Estimates, from a fitted model

For each compound: ML-estimated forbidden gap [electron volts]; ML-estimated coefficient of thermal conductivity [W/(m K)]; ML-estimated bulk modulus [gigapascals]; ML-estimated mean atomic volume [Å³ per atom]; ML-estimated optical dielectric constant
Co1 Lu1 Mn1 O6 V1: 1.56, 2.30, 120, 11.81, 4.65
Li0.92K0.08Ni0.3Fe0.2Co0.5O2: 1.51, 4.20, 130, 8.96, 5.1
Cd3 Fe1 P7 Sn3: 0.79, 2.07, 65, 22.0, 15.2
Cs2 Na1 Nb1 Se4: 2.44, 0.59, 15, 36.2, 4.08
TlBi0.5Sb0.5S2: 0.96, 0.62, 28, 26.5, 12.2
RbTiVO5: 2.46, 2.02, 74, 14.83, 4.05
Mn1 S6 Y2 Zn1: 1.98, 1.54, 68, 20.8, 6.6
Sn0.95Pd0.05Se: 0.76, 1.19, 35, 26.7, 18.0
Ba1 Co1 Mo1 O6 Sr1: 1.61, 2.02, 130, 12.83, 4.89
AgBiP1.6As0.4S6: 1.67, 0.65, 33, 22.1, 8.2
BaYGe4N7: 3.46, 4.48, 150, 13.55, 5.2
K4 S15 Zr3: 2.43, 1.85, 28, 24.5, 5.0
Nd2Sn1.92Ge0.08O7: 4.50, 3.30, 190, 13.25, 4.05
P-3m1 HfSe1.96O0.04: 1.22, 4.92, 36, 24.8, 8.6
Mn1 Na2 Se6 Si2: 2.35, 1.17, 27, 25.7, 5.1
Cu1 Nb1 S3: 1.07, 1.79, 43, 19.84, 10.4
Ca1 Er2 O4: 5.50, 2.25, 120, 13.68, 3.82
Br15 Cs3 Ge3 Pr2: 3.26, 0.317, 13, 35.8, 3.85
Ag1 In3 Rb2 Se6: 1.71, 0.59, 25, 31.0, 5.3
Cu1 In5 O8: 2.04, 7.2, 170, 12.71, 4.48
La0.6Nd1.4NF3: 3.09, 2.07, 110, 15.12, 3.81
Ga0.05Fe0.95O: 1.54, 4.79, 160, 10.14, 6.1
EuZn2Sb1.4As0.6: 0.56, 2.15, 48, 25.1, 14.1
P2_12_12_1 Cs2Ba3As3.2P0.8O14: 4.92, 1.13, 42, 17.90, 2.76
Ba3Al2WO9: 3.66, 2.70, 130, 13.69, 3.91
NaIn(BrO3)4: 4.82, 1.25, 24, 15.51, 3.24
Ir1 O12 Si3 Sr4: 2.07, 2.09, 110, 13.45, 3.23
Br14 Cs6 Lu2 S2 Zn3: 4.20, 0.408, 16, 34.6, 3.16
Cu2 Nb1 S6 Tm1: 1.40, 1.06, 49, 20.0, 8.1
SrCu2SnSe4: 1.59, 0.86, 43, 25.1, 7.7
Rb0.75K1.25O: 2.74, 1.61, 31, 22.4, 2.99
In1 Rb1 Te2: 1.88, 0.94, 17, 36.9, 6.2